Ca₂YNbO₆ (No. 14), Ti_Nb
functional: ML-r²SCAN with HSE06 band edges
remark: further charges may be stable
transition level above valence band (0/-1): 1.2 eV

Ba₃ZrMnZn₈Te (No. 139), (0 0 1) face
functional: ML-r2SCAN meta-GGA
adsorption energy of H by r2SCAN: -0.1 eV

BaSrTiSe₄ (No. 11)
functional: ML-r²SCAN+rVV10
hole mass: 0.9 m_e

TlSbTeSe (No. 11)
functional: ML-r²SCAN+rVV10
shear modulus: 17 GPa

Gd3RuO7 (Cmc21)
functional: ML-r2SCAN meta-GGA
mean linear thermal expansion at 300 K: 6 ppm/K

C₈H₆ZnN₃ (No. 33)
functional: ML-HSE06 hybrid DFT
estimated band gap: 3.9 eV

Pd(111) on Ta3N5(011) (pseudobrookite structure)
functional: ML-r²SCAN+rVV10 with HSE06 band edges
electron barrier: 0.5 eV

TaN-terminated Ta₂N(101̄1) (ε-Fe2N type)/RuAl(110) interface
functional: ML-r²SCAN+rVV10
remark: this method failed a lab check
work of separation: 3.3 J/m²

SrTiN₂ (No. 166), Al_Ti, defect formation energy minimized over growth conditions
functional: ML-r²SCAN with HSE06 band edges
remark: further charges may be stable
formation energy with Fermi level in mid gap: 1.6 eV

tantalum in tungsten at 550 K
functional: ML-r2SCAN meta-GGA
free energy of segregation to grain boundaries: -0.2 eV

P63/mmc Ru(10-10) on P63mc CdSe(10-10)
functional: ML-r²SCAN+rVV10
remark: this method failed a lab check
work of separation: 2.0 J/m²

alpha-germanium(IV) nitride, N_Ge
functional: ML-HSE06 hybrid DFT
remark: further charges may be stable
transition level above valence band (+1/0): 0.9 eV

V₂AlC(0001) (P6₃/mmc) grown on FeCo(110) (Pm3̄m)
functional: ML-r²SCAN+rVV10
remark: this method failed a lab check
work of separation: 5.3 J/m²

ML BiOCl contacted by Pd(110)
functional: ML-r²SCAN+rVV10
unrelaxed work of separation: 0.8 J/m²

glassy In₀.₇₂Sn₀.₁₆Si₀.₁₂Ox
functional: ML-r²SCAN+rVV10
remark: a learned potential made the glass
Young's modulus: 105 GPa

Mg(101̄0) (P6₃/mmc) on a Li₂Te(111) (Fm3̄m) substrate
functional: ML-r²SCAN+rVV10 with HSE06 band edges
remark: this method failed a lab check
electron barrier: 1.1 eV